Please note that all values here are machine-learned estimates of the indicated method's results, not actual calculations or measurements. Some random noise has been added.

When an overlayer of Cr(110) on matlockite-type LaOBr(001) with 1.1e15 S atoms per square centimetre at the buried interface (remark: this method failed a lab check: a work of adhesion's change between two substrates) is treated with ML-predicted r2SCAN+rVV10, the relaxed film-substrate work of separation is 0.4 J/m².
For the interface segregation energy (referenced to the dopant inside the semiconductor, negative if the best interface site attracts it) for the B-on-Ge substitution at an interface site in the alpha-FeSi2 (tetragonal)/Ge(001) stack (remark: an idealized interface), the ML-predicted r2SCAN value is about -1.2 eV.
The ML-predicted HSE06 result for the complex binding energy (sum of the two neutral formation energies minus that of the neutral pair) of the nearest-neighbour configuration of Fe at a site normally held by Si and a substitutional Be atom in Si is 0.30 eV.
The entry for In2O3 with an interstitial Cu atom sitting right next to the Ca_In substitutional defect records the ML-predicted HSE06 pair binding energy (energy of the isolated neutral defects minus that of the neutral pair) as 2.9 eV.
For interstitial N added to a dopant-vacancy complex of composition B4V in Ge, the attachment energy (one extra neutral interstitial joining a neutral cluster, positive if bound) at the ML-predicted HSE06 level of theory is 4.1 eV.
For an interstitial Ti atom paired with substitutional N on the O site at nearest-neighbour distance in HfSiO4 (I41/amd), the pair dissociation energy (energy needed to split the neutral pair into isolated neutral defects) expected from ML-predicted HSE06 is 5.8 eV.
Density functional theory with ML-predicted r2SCAN puts the interfacial work of separation (both surfaces relaxed, impurity retained by the one that binds it more strongly) for the TiN(001)-on-ReB2(11-20) (rhenium diboride structure) interface carrying F at an areal density of 8.0 nm^-2 (remark: not checked against measurements) at 0.6 J/m2.
Turning to Sn(100) on TaN(10-11) (ε-TaN structure) with Cr at a dose of 1.4e15 cm^-2 trapped beneath the film (remark: not checked against measurements), the ML-predicted r2SCAN film-substrate work of separation (including relaxation, with the impurity remaining on the surface where it is more stable) amounts to about 2.9 J/m2.
The work of separation after relaxation obtained with ML-predicted r2SCAN for BaO-ended BaTiO3(001) (cubic perovskite structure) covered first with 5.3e14 atoms/cm² of Mg and then with Ta(110) (remark: not checked against measurements) is 1.1 J/m2.
At the ML-predicted HSE06 level, the trap binding energy (last interstitial only, all species neutral, positive if trapped) for a cluster of three Be substituted next to a vacancy in germanium with the Ru_i defect attached is about 2.16 eV.
For Sn(100) on NbC(001) (rock salt structure) with O impurities at 8.2e14 cm⁻² between them (remark: this method has passed no lab check, and failed one on pairs that react), we find the ML-predicted r2SCAN+rVV10 relaxed adhesion energy (work per area to split the interface, minimized over which surface keeps the impurity) to be about 0.9 J/m2.
For the binding energy (neutral pair relative to its separate neutral parts, positive if bound) for a single Cd atom replacing Si with a single Re atom replacing Si as its nearest neighbour in SiGe, ordered as zinc blende (the real alloy is random), the ML-predicted HSE06 value is 0.5 eV.
